Estimates, from a fitted model

# ML-estimated highest phonon frequency [THz]; ML-estimated modulus of elasticity [gigapascals]; ML-estimated volume modulus [GPa]; ML-estimated melting point T_m [K]
K2O6Ti, 27.0, 49.2, 37.8, 1023
Cs2CeAgBr6, 5.29, 21.5, 19.5, 941
HoN2Sc, 15.9, 347, 198, 2986
GaAgSe0.8S1.2 [I-42d], 10.7, 53, 59, 1153
NiO2Pd [R-3m], 19.3, 160, 180, 1714
Tb0.75Ga0.25OF, 20.1, 158, 136, 1956
ErO11RbS3, 38.3, 42.6, 30.3, 903
Cu0.05HfSe1.9S0.1, 7.87, 59, 40.0, 1661
As3V, 9.80, 169, 101, 1345
SrTiZn3P2O11, 33.7, 117, 97, 1428
Sb3InO2, 12.5, 62, 48.3, 979
Gd0.9Ce0.1, 3.75, 52, 35.6, 1430
Er2Pt2Se7 [Fd-3m], 6.77, 72, 66, 1487
O8P2SmY, 32.2, 151, 137, 1826
Ga0.08Pb0.32Sn0.4In0.2Te, 2.60, 49.3, 35.5, 903
C3HfSi4, 24.2, 244, 168, 2150
Fe2O16P5Tm, 37.4, 103, 69, 1225
Ga3PAs2, 10.6, 121, 79, 1436
La0.81Y1.19Zr2O7, 23.6, 224, 163, 2496
O4PtSr2, 19.0, 143, 130, 1906
F, 33.2, 8.9, 4.01, 78.0
Pb0.79Sn0.21Se, 1.47, 67, 52, 1263
O8RbScW2 [Pnma], 30.1, 53, 34.9, 1499
La2CoFe2O7 [Cmm2], 20.3, 164, 152, 1779